Estimates for ideal, clean interfaces

Task: estimate the ML-predicted r2SCAN+rVV10 result for orthorhombic SrZrO3(001) on top of WSe2(0001).
Answer: work of separation 0.4 J/m²

Task: estimate the ML-predicted r2SCAN+rVV10 result for MoP(10-11) on top of SrCaSi(101) (remark: this method failed a lab check: work of separation).
Answer: work of separation 2 J/m²

Task: estimate the ML-predicted r2SCAN+rVV10 result for Ag(111) on top of PtS(112) (remark: this method failed a lab check: work of separation).
Answer: work of separation 1.7 J/m²

Task: estimate the ML-predicted r2SCAN+rVV10 result for Co2B(101) on top of OsSb2(010) (remark: this method failed a lab check: work of separation).
Answer: work of separation 2.3 J/m²

Task: estimate the ML-predicted r2SCAN+rVV10 result for Fm-3m Rh(111) on P4/mmm CuAu(101).
Answer: work of separation 3.5 J/m²

Q: What does ML-predicted r2SCAN+rVV10 give for Pm-3m SrTiO3(110) on R3c BiFeO3(11-20)?
A: The work of separation is 3 J/m².

Task: estimate the ML-predicted r2SCAN+rVV10 result for CuZn(110) on B-ended ZrB2(0001) (aluminium diboride structure) (remark: this method has passed no lab check, and failed one on pairs that react).
Answer: work of separation 3.7 J/m²

Task: estimate the ML-predicted r2SCAN+rVV10 result for rhombohedral Al2O3(01-12) on top of MgTe2(100).
Answer: work of separation 0.8 J/m²

Task: estimate the ML-predicted r2SCAN+rVV10 result for InGaSb2(112) [zincblende (110)] on top of Na3OCl(110).
Answer: work of separation 1 J/m²

Task: estimate the ML-predicted r2SCAN+rVV10 result for Li2Te(111) on top of GaP(110).
Answer: work of separation 0.4 J/m²

Task: estimate the ML-predicted r2SCAN+rVV10 result for Y2C(10-14) on top of Na(111).
Answer: work of separation 0.7 J/m²

Q: What does ML-predicted r2SCAN+rVV10 give for Pm-3m ThRh3(111) on P6222 NbSi2(0001)?
A: The work of separation is 4.2 J/m².